Surrogate-model predictions

With ML-estimated HSE, we obtain for As on O's site next to a vacancy of Hf in monoclinic HfO2 (P21/c) (remark: shallow levels aren't counted) a (+3/+1) charge transition level above the VBM of 2.61 eV.